Estimates for ideal, clean interfaces

estimated r2SCAN+rVV10 run on Ta (110) [Im-3m]/LaSeF (10-12) [P63/mmc] junction (remark: this method failed a lab check: work of separation) finished: W_sep = 1.81 J m⁻²
estimated r2SCAN+rVV10 run on W (110) [Pm-3n]/BaNb7O9 (001) [P4/mmm] junction finished: W_sep = 2.11 J m⁻²
estimated r2SCAN+rVV10 run on Im-3m Na(110) on R-3c AlF3(10-14) (remark: this method failed a lab check: work of separation) finished: W_sep = 0.92 J m⁻²
estimated r2SCAN+rVV10 run on YGe (111) [Cmcm]/ScAl3 (110) [Pm-3m] junction finished: W_sep = 1.85 J m⁻²